These calculated values have been blurred a little, so none is exact.

System: Sr on Hf's site next to a vacancy of O in monoclinic HfO2 (P21/c) (remark: at or just beyond a band edge in HSE06); functional: approximate r2SCAN; triple acceptor level (3-/2-) above Ev: 4.69 eV.
The approximate r2SCAN data give the lowest total energy found for defects 3.35 Å apart minus that of the nearest pair in the -3 charge state for a defect pair of a missing Ge atom and a F-on-O substitution in argutite (germanium(IV) oxide) (remark: F_O–v_Ge can rearrange into a lower defect) as about 1.10 eV.
As for P_i diffusion in titanium(IV) oxide (TiO2) (No. 141, anatase, +5 charge state), the Em (3D) with approximate r2SCAN comes out at about 2.56 eV.
[approximate r2SCAN] The dopant energy in bulk Al0.25Ga0.75N relative to bulk GaN for Sb in place of N at the interface of Al0.25Ga0.75N on GaN(0001) (2.85×10¹⁴ per cm²) is 0.4 eV.
For a Ru (10-11) grain boundary with interstitial O at sites 2 and 3 and substitutional O at the tight site in a 4-fold supercell, the per-defect segregation energy expected from approximate r2SCAN is -0.8 eV.
Applied to Fe in place of Al or Ga at the interface of Al0.25Ga0.75N on GaN(0001) (2.85×10¹⁴ per cm²), approximate HSE06 gives the shift in band alignment of Al0.25Ga0.75N with respect to GaN as about 0.03 eV.
